## a-La18.2Si16.1Zr7O29.4N29.4
ML-r²SCAN+rVV10 results
remark: a learned potential made the glass
E: 102 GPa

## CsPb4Se5 (I4/mmm), (112) surface
ML-r²SCAN+rVV10 results
work function φ: 4.54 eV